Surrogate-model predictions

formula; theory; remark; interface separation energy [J/m²]
hexagonal TaSi2(0001) on rhombohedral GeSb2Te4(0001); ML-estimated r2SCAN+rVV10; this method failed a lab check: work of separation; 1.01